formula & space group & functional & remark & result \\
\hline
Pt$_{10}$Ir$_3$Ag$_3$Mn$_{14}$ & I-4m2 & ML-r²SCAN & - & smallest principal plasma frequency 1.87 eV \\
Zn$_4$Sc$_3$Li & Im-3m & ML-r²SCAN & - & interband contribution to ε$_2$ at 2 eV 15.0 \\
orthorhombic GeAsSe (001) contacted by cubic Ca (100) & - & ML-r2SCAN+rVV10 with HSE06 band edges & this method failed a lab check & p-type barrier height 1.13 eV \\
Im-3m Li(110) on R-3c Ti2O3(0001) & - & ML-r2SCAN+rVV10 & - & contact potential difference Φ(film) − Φ(substrate) -0.38 eV \\